Machine-learning estimates, not calculations

According to ML-r²SCAN+rVV10, an orthorhombic SrGd₂O₄(001)/half-Heusler NdPdBi(110) junction has a W_sep of 1.17 J/m².

At the ML-r²SCAN+rVV10 level, an orthorhombic SrNbO₃(101)/rock-salt ErAs(100) junction shows a W_sep of 2.16 J/m².

At the ML-r²SCAN+rVV10 level, a TiSi2-type RuAl₂(001)/orthorhombic Bi₂GeO₅(100) junction shows a W_sep of 2.27 J/m².

According to ML-r²SCAN+rVV10, a TaN(101̄0) (P6̄m2)/tetragonal YPO₄(100) junction (remark: this method failed a lab check: work of separation) has a W_sep of 0.63 J/m².

According to ML-r²SCAN+rVV10, Fm-3m Pt(100) on I4/mmm Sr4As2O(001) (remark: this method failed a lab check: work of separation) has a W_sep of 2.18 J/m².

At the ML-r²SCAN+rVV10 level, a tetragonal TiAl(110)/orthorhombic Ru₄Si₃(001) junction shows a W_sep of 4.07 J/m².

At the ML-r²SCAN+rVV10 level, a cubic LaZn(100)/cubic ScN(100) junction (remark: this method failed a lab check: work of separation) shows a W_sep of 1.4 J/m².

According to ML-r²SCAN+rVV10, a hexagonal TaS₂(0001)/rhombohedral Ni₃Se₂(011̄2) junction has a W_sep of 0.34 J/m².

At the ML-r²SCAN+rVV10 level, an orthorhombic AlInN₂(010) [wurtzite (10-10)]/cubic Ar(100) junction shows a W_sep of 0.17 J/m².

According to ML-r²SCAN+rVV10, a hexagonal LaZn₅(0001)/hexagonal MoC(101̄0) junction has a W_sep of 3.31 J/m².

At the ML-r²SCAN+rVV10 level, a cubic GeTe(100)/tetragonal SrS₂(112) junction shows a W_sep of 0.56 J/m².

According to ML-r²SCAN+rVV10, a cubic Co₂MnSi(110)/tetragonal CuInS₂(110) junction (remark: this method failed a lab check: work of separation) has a W_sep of 1.78 J/m².